Approximate values from a learned model for materials that may not exist

Ba0.5Sr0.5Sn0.5Ti0.5O3/KTaO3 on KTa0.5Sb0.5O3(001) / an ML model of a dielectric-dependent hybrid + spin-orbit coupling (remark: this method failed a lab check) / conduction band offset (second layer relative to the first layer): -1.4 eV
BiAl0.75Sc0.25O3/LaGaO3 on NdGaO3(001) / an ML model of a dielectric-dependent hybrid + spin-orbit coupling (remark: this method failed a lab check) / conduction band offset (second layer relative to the first layer): 1.7 eV
PbHf0.25Sn0.75O3/BaTi0.25Ge0.75O3 on PbHf0.25Sn0.75O3(001) / an ML model of a dielectric-dependent hybrid + spin-orbit coupling (remark: this method failed a lab check) / conduction band offset (second layer relative to the first layer): -1.5 eV
CaSn0.5Ge0.5O3/PbTiO3 on La0.5Bi0.5AlO3(001) / an ML model of a dielectric-dependent hybrid + spin-orbit coupling (remark: this method failed a lab check) / conduction band offset (second layer relative to the first layer): -0.7 eV
interface of β-Al1.25In0.25Ga0.5O3 with β-(AlxGa1−x)2O3 (x = 0.25) on a (001) β-AlGaO3 substrate / an ML model of a dielectric-dependent hybrid + spin-orbit coupling (remark: this method failed a lab check) / conduction band offset (second layer relative to the first layer): -0.2 eV
interface of BaTiO3 with PbHfO3 on a (001) Sr0.5Pb0.5ZrO3 substrate / an ML model of a dielectric-dependent hybrid + spin-orbit coupling (remark: this method failed a lab check) / conduction band offset (second layer relative to the first layer): 0.7 eV
La0.5Y0.5ScO3/SrTiO3 on PbTiO3(001) / an ML model of a dielectric-dependent hybrid + spin-orbit coupling (remark: this method failed a lab check) / conduction band offset (second layer relative to the first layer): -2.7 eV
interface of KxAg1−xSbO3 (x = 0.5) with KTaO3 on a (001) NaNbO3 substrate / an ML model of a dielectric-dependent hybrid + spin-orbit coupling (remark: this method failed a lab check) / conduction band offset (second layer relative to the first layer): 2.0 eV
interface of β-Al1.25In0.5Ga0.25O3 with β-Al1.25In0.25Ga0.5O3 on a (−201) β-Ga2O3 substrate / an ML model of a dielectric-dependent hybrid + spin-orbit coupling (remark: this method failed a lab check) / conduction band offset (second layer relative to the first layer): 0.1 eV
Ba0.5Ca0.5Zr0.75Sn0.25O3/Ca0.5Pb0.5Sn0.5Ti0.5O3 on AgNbO3(001) / an ML model of a dielectric-dependent hybrid + spin-orbit coupling (remark: this method failed a lab check) / conduction band offset (second layer relative to the first layer): -1.0 eV
interface of β-AlYO3 with β-AlInxGa1−xO3 (x = 0.25) on a (−201) β-Al0.75Ga1.25O3 substrate / an ML model of a dielectric-dependent hybrid + spin-orbit coupling (remark: this method failed a lab check) / conduction band offset (second layer relative to the first layer): -1.4 eV
interface of PbHfxTi1−xO3 (x = 0.25) with NaTaxNb1−xO3 (x = 0.75) on a (001) SrTiO3 substrate / an ML model of a dielectric-dependent hybrid + spin-orbit coupling (remark: this method failed a lab check) / conduction band offset (second layer relative to the first layer): 0.3 eV
interface of SrSnxTi1−xO3 (x = 0.25) with KTaO3 on a (001) NaTa0.25Nb0.75O3 substrate / an ML model of a dielectric-dependent hybrid + spin-orbit coupling (remark: this method failed a lab check) / conduction band offset (second layer relative to the first layer): -0.2 eV
interface of BiAlO3 with Ba0.5Sr0.5Sn0.75Ge0.25O3 on a (001) Ba0.5Ca0.5Hf0.5Ti0.5O3 substrate / an ML model of a dielectric-dependent hybrid + spin-orbit coupling (remark: this method failed a lab check) / conduction band offset (second layer relative to the first layer): -0.4 eV
interface of LaxBi1−xInO3 (x = 0.5) with LaYO3 on a (001) PbSn0.5Ti0.5O3 substrate / an ML model of a dielectric-dependent hybrid + spin-orbit coupling (remark: this method failed a lab check) / conduction band offset (second layer relative to the first layer): 2.1 eV
β-Al0.5In0.25Ga1.25O3/β-AlGaO3 on β-In0.5Ga1.5O3(001) / an ML model of a dielectric-dependent hybrid + spin-orbit coupling (remark: this method failed a lab check) / conduction band offset (second layer relative to the first layer): 0.6 eV